Estimated by a model fitted to DFT

Compound  Theory  Ideal work of separation (W_sep) [J/m2]
Ti2O3(11-20)/TiH2(112)  ML-predicted r²SCAN+rVV10  2.3
BiOBr(001)/RbF(100)  ML-predicted r²SCAN+rVV10  0.2